Estimates, from a fitted model

For each compound: ML-estimated heat of formation [eV atom⁻¹]; ML-estimated bulk modulus [GPa]; ML-estimated temperature of fusion [K]; ML-estimated heat conductivity [W/(m K)]
BiHf, -0.44, 90, 1700, 10
YSb2 (P63/mmc), -0.85, 60, 1500, 11
BaFe<sub>2</sub>S<sub>4</sub>, -1.11, 33, 1300, 2.5
GePd<sub>5</sub>, -0.31, 170, 1400, 25
Ti<sub>0.5</sub>Nb<sub>0.5</sub>H<sub>1.5</sub>, -0.40, 150, 1400, 25
CdIn4MoO10, -1.83, 150, 1600, 2.0
ZnTeO4, -1.38, 160, 1300, 11
Cu<sub>2</sub>LiS<sub>2</sub>, -0.65, 67, 1100, 9
Li0.94K0.06F, -3.20, 63, 1000, 6.5
Bi<sub>3</sub>Sn<sub>5</sub>, -0.05, 44, 480, 9
Ag<sub>2</sub>Ga<sub>2</sub>Rb<sub>3</sub>F<sub>11</sub>, -2.63, 49, 960, 1.2
HoPt12, -0.23, 250, 2000, 34
Mg<sub>2</sub>GeH<sub>2</sub>O<sub>5</sub>, -2.22, 68, 1300, 6.4
NiZnDy, -0.42, 80, 1200, 20
Tc2PtCl10, -0.84, 14, 540, 1.5
Na2SiSe3, -1.03, 23, 860, 0.9
Pd<sub>126</sub>Mn<sub>13</sub>, -0.14, 180, 1700, 44
HoSeF, -3.13, 71, 1900, 3.9
GdO<sub>2</sub>, -3.28, 160, 2400, 5.3
BaFeGe<sub>2</sub>O<sub>6</sub>, -2.21, 90, 1500, 2.3
SnTe<sub>2</sub>, -0.21, 29, 840, 1.7
CeAl5Pd, -0.58, 100, 1600, 30
La2MnN3, -1.39, 140, 1900, 3.8
CuGe<sub>4</sub>, 0.04, 80, 630, 30
orthorhombic DyNdSe<sub>3</sub> (Pnma, #62), -2.13, 70, 1800, 1.1
Sm<sub>0.6</sub>Gd<sub>0.4</sub>CoO<sub>2.982</sub>, -2.60, 180, 1900, 3.6
Li<sub>2</sub>Ru<sub>3</sub>, 0.03, 150, 1400, 44
KFeH4SO7, -1.48, 35, 700, 2.1
monoclinic B<sub>2</sub>H<sub>2</sub>SO<sub>5</sub> (P2<sub>1</sub>, #4), -1.73, 27, 520, 3.0
CaP3, -0.70, 53, 1300, 3.5
CuN, 0.50, 90, 910, 14